crystal, symmetry, theory, remark, maximum zone-center phonon frequency (no LO-TO splitting) [1/cm]
LiDyO2, "Pnma, #62", ML-DFT-r2SCAN, without LO-TO splitting, 680
CaAg2GeTe4, "I-42m, #121", ML-r2SCAN+rVV10, without LO-TO splitting, 227
SrSO4, "I4_1/a, #88", ML-r2SCANh, without LO-TO splitting, 1150
AlSi4C4N, "R3m, #160", ML-DFT-r2SCAN, without LO-TO splitting, 929
Y2Al2Ga2O9, "P6_3/m, #176", ML-DFT-r2SCAN, without LO-TO splitting, 855
Rb2Y2Mg2Ge2B2O13, "P2_1, #4", ML-DFT-r2SCAN, without LO-TO splitting, 1121
K2P3O3Cl3H, Cmcm, ML-DFT-r2SCAN, without LO-TO splitting, 2569
Ca8Ta3B9Pt, "Cm, #8", ML-DFT-r2SCAN, without LO-TO splitting, 870
MoS3, "P2_1/m, #11", ML-DFT-r2SCAN, without LO-TO splitting, 548
MgGa2Se2S2, "P4/mcc, #124", ML-r2SCAN+rVV10, without LO-TO splitting, 398
C8H20Ga2O2, P-1, ML-r2SCAN+rVV10, without LO-TO splitting, 3196
CaPd, "Cmcm, #63", ML-DFT-r2SCAN, without LO-TO splitting, 190
In2Ge2O7, Fd-3m, ML-DFT-r2SCAN, without LO-TO splitting, 828
Ce3Sc3V2Pb2O16, P213, ML-DFT-r2SCAN, without LO-TO splitting, 807
YGa3N4, "P-43m, #215", ML-DFT-r2SCAN, without LO-TO splitting, 668
IrO(PO4), "C2/c, #15", ML-DFT-r2SCAN, without LO-TO splitting, 1061
BiNbO3(O2), P21/c, ML-DFT-r2SCAN, without LO-TO splitting, 850
MnHCO3, P21/c, ML-r2SCAN+U, without LO-TO splitting, 3398
Be2GeO4, Pnma, ML-DFT-r2SCAN, without LO-TO splitting, 989
FeTa2S6, "C2/m, #12", ML-DFT-r2SCAN, without LO-TO splitting, 392
Ca3MnO4, "C2/m, #12", ML-r2SCAN+U, without LO-TO splitting, 493
KCu2PS4, "Pmn2_1, #31", ML-DFT-HSE06, without LO-TO splitting, 556
ScRuGe, "I4/mmm, #139", ML-DFT-r2SCAN, without LO-TO splitting, 284
Bi3Sb4AuS16, "P2_1, #4", ML-r2SCAN+rVV10, without LO-TO splitting, 406
SrNi2AsP7O23, "C2/c, #15", ML-r2SCAN+U, without LO-TO splitting, 1318
Ca3MgS4, R3c, ML-HSEsol, without LO-TO splitting, 341
MgZnCd2Se3O, Pbcm, ML-HSEsol, without LO-TO splitting, 592
K6MgTe4, "P2_1/c, #14", ML-r2SCAN+rVV10, without LO-TO splitting, 243
ordered Zn0.5Hg0.5Te, "I-42d, #122", ML-r2SCAN+rVV10, without LO-TO splitting, 175
NaInHfF6, "P-31c, #163", ML-DFT-r2SCAN, without LO-TO splitting, 542
MnSn3As2S17, P21/m, ML-DFT-r2SCAN, without LO-TO splitting, 461
BaHg3Sb8Se6O18, "P-31m, #162", ML-DFT-r2SCAN, without LO-TO splitting, 742